Machine-learning estimates, not calculations

At the estimated hybrid DFT (HSE06) level, a defect pair of Re replacing Hf and Ca replacing Hf in monoclinic HfO<sub>2</sub> in #14 (remark: shallow levels aren't counted) shows a transition level above valence band (+1/0) of 2.38 eV.